Ge12H18N2Se2 (P1) / ML-r2SCAN+rVV10 / E_f -0.1 eV atom⁻¹
In₂Bi₂Po₅ (P3̄m1) / ML-r2SCAN+rVV10 / E_f -0.2 eV atom⁻¹